# Approximate values from a learned model for real and hypothetical materials (not calculations)

With ML-r²SCAN+rVV10, we obtain for amorphous Y-Si-O (cation ratio Y:Si = 73:27) (remark: a learned potential made the glass) a density (d) of 4.57 g/cc.
With ML-r²SCAN+rVV10, we obtain for amorphous (Hf₀.₇₇Sn₀.₂₃)O₂ (remark: a learned potential made the glass) a density (d) of 8.78 g/cc.
Calculations on amorphous Y-Ta-O (cation ratio Y:Ta = 78:22) with ML-r²SCAN+rVV10 (remark: a learned potential made the glass) yield a density (d) of 6.04 g/cc.
Calculations on amorphous Sb15Fe68S17 with ML-r²SCAN+rVV10 (remark: a learned potential made the glass) yield a density (d) of 6.86 g/cc.
With ML-r²SCAN+rVV10, we obtain for amorphous W-Al-O (cation ratio W:Al = 90:10) (remark: a learned potential made the glass) a density (d) of 5.19 g/cc.
Calculations on Fe-Co-P glass (21 at.% Co and 14 at.% P, balance Fe) with ML-r2SCAN (remark: a learned potential made the glass) yield a density (d) of 7.52 g/cc.
Calculations on amorphous In-Ti-S (32 at.% Ti and 31 at.% S, balance In) with ML-r²SCAN+rVV10 (remark: a learned potential made the glass) yield a density (d) of 5.39 g/cc.
Calculations on amorphous Sb-S-Ge (37 at.% S and 12 at.% Ge, balance Sb) with ML-r²SCAN+rVV10 (remark: a learned potential made the glass) yield a density (d) of 4.78 g/cc.